Estimated by a model fitted to DFT

## 3C-SiC, interstitial Fe atom in the +3 charge state
ML-predicted r2SCAN results
kinetic barrier to long-range diffusion: 2.92 eV

## Hf0.5Zr0.5O2 in hafnia's polar orthorhombic form, with Hf and Zr in alternate (001) planes, Re on the Hf sublattice directly beside the Sc_Zr substitutional defect
ML-predicted HSE06 results
association energy for Re_Hf(-4) + Sc_Zr(-1) → Re_Hf–Sc_Zr(-5): -0.41 eV

## alpha-Ge, In on Ge's site next to Te on Ge's site
ML-predicted HSE06 results
complex binding energy for total charge +1: 0.89 eV

## alpha-Al2O3 (space group R-3c), nearest-neighbor pair of a nitrogen interstitial and a carbon atom occupying an oxygen site
ML-HSE06 results
reaction energy gain for C_O(+2) + N_i(0) → C_O–N_i(+2): 3.79 eV

## diamond, P_C-H_i complex
surrogate HSE06 results
energy lowering upon pairing, P_C(+1) + H_i(+1) → P_C–H_i(+2): -1.22 eV

## monoclinic HfO2, Ag on Hf's site next to C on Hf's site
ML-predicted HSE06 results
remark: shallow levels aren't counted
transition level above valence band (0/-1): 1.06 eV

## m-ZrO2, Cr interstitial beside Hf substituting for Zr
ML-HSE06 results
remark: shallow levels aren't counted
transition level above valence band (+2/+1): 2.73 eV

## BAs, Zr on the B site paired with a B vacancy in the -2 charge state, zinc-blende
surrogate r2SCAN results
rate-limiting migration barrier: 3.78 eV

## rhombohedral LaAlO3, complex of a Hf_Al substitution and Li at an Al site
surrogate HSE06 results
binding energy for E_F pinned at the valence band's top: -0.08 eV

## 2H-WS2 (space group P63/mmc), Ag occupying one W site adjacent to Hf substituting for W
surrogate HSE06 results
defect-pair binding energy for Ag_W(-1) + Hf_W(-2) → Ag_W–Hf_W(-3): -0.36 eV

## Si-I, Ag_Si-Na_i pair
surrogate HSE06 results
remark: shallow levels aren't counted
location of ε(0/-1) above the valence band edge: 0.77 eV

## wurtzite GaN (space group P63mc), C interstitial beside substitutional S on the N sublattice
ML-HSE06 results
remark: shallow levels aren't counted
E(+2/+1) − E_VBM: 1.12 eV

## crystalline InGaZnO4, with Ga and Zn ordered in rows, Mg_In-Si_Ga complex
ML-HSE06 results
binding energy (positive if they attract) (Mg_In(-1) + Si_Ga(+1) → Mg_In–Si_Ga(0)): 0.36 eV

## hafnon, HfSiO4, Mg_Si-W_Hf pair
ML-predicted HSE06 results
binding energy (positive if they attract) (Mg_Si(-2) + W_Hf(-3) → Mg_Si–W_Hf(-5)): -1.74 eV

## bulk 2H-MoS2, Ge on Mo's site next to Zr on Mo's site
ML-HSE06 results
remark: shallow levels aren't counted
-2/-3 charge-state transition energy above the VBM: 1.02 eV

## MgO, interstitially diffusing Pt [0], rock-salt
ML-estimated HSE06 results
migration barrier: 0.69 eV